Machine-learning estimates, not calculations

* bixbyite In2O3, Cl_O-Mg_In complex: ML-predicted HSE06 binding energy evaluated at the host's own trapped hole's level 0.17 eV
* cubic ZnS, Ag_Zn-O_S pair: ML-HSE06 energy released by the reaction Ag_Zn(-1) + O_S(0) → Ag_Zn–O_S(-1) 0.44 eV
* silicon, first-neighbour pair formed by the C_i defect and an interstitial Cr atom: estimated HSE06 charge-neutral pair binding energy 2.21 eV
* beta-Si3N4, complex of iodine replacing a nitrogen atom and a hydrogen atom at an interstitial site: ML-HSE06 binding energy for E_F pinned at the conduction band's bottom -0.14 eV
* hexagonal GaN, Fe at a Ga site paired with P at a Ga site: ML-HSE06 binding energy for all-neutral constituents 1.25 eV
* β-Ga2O3, Mn_Ga substitutional defect next to Zr on the Ga sublattice: ML-estimated HSE06 binding energy (positive if they attract) (between neutral defects) 1.96 eV
* fluorite CaF2, single C interstitial adjacent to Te substituting for F: estimated HSE06 binding energy (attraction positive) for Te_F(0) + C_i(+1) → Te_F–C_i(+1) 2.32 eV
* diamond-cubic Ge (Fd-3m), Si on Ge's site next to interstitial Cl: surrogate HSE06 fixed-charge binding energy for Si_Ge(0) + Cl_i(0) → Si_Ge–Cl_i(0) 0.22 eV
* rutile O2Ti, nitrogen at the oxygen position complexed with vanadium at an interstitial site: estimated HSE06 pair binding energy for (N_O-vanadium_i)^7+ formed from N_O^4+ + vanadium_i^3+ (positive = bound) -0.28 eV
* monoclinic ZrO2 (P21/c), Sr on Zr's site next to Ta on Zr's site: ML-predicted HSE06 reaction energy gain for Sr_Zr(-2) + Ta_Zr(+1) → Sr_Zr–Ta_Zr(-1) 0.51 eV
* cubic BN, complex of Cl replacing a N atom and substitutional Ga on the B sublattice: ML-estimated HSE06 binding energy (positive if they attract) (Fermi level at the valence band's top) 0.01 eV
* cassiterite (SnO2), Zn substituting for Sn adjacent to Lu occupying one Sn site: surrogate HSE06 fixed-charge binding energy for Lu_Sn(-1) + Zn_Sn(-1) → Lu_Sn–Zn_Sn(-2) 0.19 eV
* InGaZnO4 (P2/m), complex of Ge replacing a Zn atom and an extra, interstitial Li atom, an ordered alloy: ML-estimated HSE06 binding energy evaluated at the conduction band's bottom -0.72 eV
* 2H-MoS2 (P63/mmc), first-neighbour pair formed by C on the S sublattice and substitutional B on the Mo site: ML-predicted HSE06 binding energy for B_Mo(-2) + C_S(-1) → B_Mo–C_S(-3) -0.1 eV
* zinc-blende GaAs (F-43m), In_Ga substitutional defect and F on the As sublattice side by side: estimated HSE06 neutral binding energy 0.62 eV
* bulk 2H-WS2, C on S's site next to Sr on W's site: estimated HSE06 binding energy (positive if they attract) (Fermi level at mid-gap) 0.66 eV